To the reader: each result here is what a machine-learned model estimates the named functional would give, not a calculation or measurement. Some random noise has been added.

According to surrogate r2SCAN, the interfacial work of separation for the Ga(010)-on-TaB(111) interface carrying 6.8 atoms of Al per square nanometre (remark: not checked against measurements) equals 2.2 J/m².
The table lists the surrogate r2SCAN impurity-modified work of separation for Na(110) on TiO2-terminated SrTiO3(001) with S at 7.4 atoms per nm² between them (remark: not checked against measurements) as 0.9 J/m².
The surrogate r²SCAN+rVV10 functional places the work of separation for the Au(111)/NbC(110) interface with Cl at a dose of 1.1e15 cm^-2 (remark: this method has passed no lab check, and failed one on pairs that react) at 1.3 J/m².
In surrogate r²SCAN+rVV10, the impurity-modified work of separation associated with Os(0001)/Nb2O5(111) with 7.9 atoms/nm² of Cl between film and substrate (remark: this method failed a lab check: a work of adhesion's change between two substrates) is about 0.49 J/m².
System: the Rh(001)/PtCoO2(01-12) interface after the addition of Mn at a coverage of 0.92 ML (remark: not checked against measurements); functional: surrogate r2SCAN; relaxed work of separation (cost per unit area of detaching the film, with the impurity on the more favourable face): about 3.4 J/m².
The relaxed film-substrate work of separation that surrogate r²SCAN+rVV10 assigns to Pd(111) bonded to TiN(001) with Cl at an areal density of 7.8 nm^-2 in between (remark: this method has passed no lab check, and failed one on pairs that react) is 0.9 J/m².
For CuAu(101) deposited over 6.4 atoms of S per square nanometre on LaAlO3(10-10) (remark: not checked against measurements), the work of adhesion (energy per area to part the interface into relaxed surfaces, leaving the impurity where the energy is lower) expected from surrogate r2SCAN is 0.3 J/m².
The surrogate r²SCAN+rVV10 separation energy per unit area (after relaxation, impurity kept on the side that minimizes the energy) for Nb(110) bonded to NbO(110) with 3.0 atoms/nm² of C in between (remark: this method has passed no lab check, and failed one on pairs that react) is 3.4 J/m².
